Estimates for ideal, clean interfaces

Compound; Method; Remark; Work of separation [J/m2]
Pnma CaH2(100) on P3121 BeF2(10-10); surrogate r2SCAN+rVV10; -; 0.95
V3Si(100) with a NbIr3(111) overlayer; surrogate r2SCAN+rVV10; -; 5.37
IrGe(001) with a Ni(111) overlayer; surrogate r2SCAN+rVV10; -; 3.42
Fd-3m PrPt2(110) on Fm-3m ZrB12(110); surrogate r2SCAN+rVV10; -; 3.94
Pm-3m ZrRu(110) on I4/mmm Ca4As2O(001); surrogate r2SCAN+rVV10; this method failed a lab check: work of separation; 1.6
OsSi(110) with a Ti3AlN(110) overlayer; surrogate r2SCAN+rVV10; this method failed a lab check: work of separation; 5.1
WSi2(001)/Au(001) interface; surrogate r2SCAN+rVV10; this method has passed no lab check, and failed one on pairs that react; 2.88
Y2Ti2O7(110) with a Ge(110) overlayer; surrogate r2SCAN+rVV10; -; 0.85
CuCrO2(1-102) with a Ba2PdF6(100) overlayer; surrogate r2SCAN+rVV10; -; 1.57
PdS(110) with a Bi(01-12) overlayer; surrogate r2SCAN+rVV10; this method failed a lab check: work of separation; 0.96
RuAl(110) on PbF2(110) (fluorite structure); surrogate r2SCAN+rVV10; this method failed a lab check: a work of adhesion's change between two substrates; 0.84
P21/c Ag2SiS3(10-1) on Pbam Pb3O4(110); surrogate r2SCAN+rVV10; -; 0.4